| crystal | space group | functional | energy of cohesion [eV per atom] |
|---|---|---|---|
| RbKFe2Ta2O6F6 | Cm | ML-r2SCAN | 5.58 |
| Cs2 Sb7 Tl1 | #2 | ML-r2SCAN+rVV10 | 2.59 |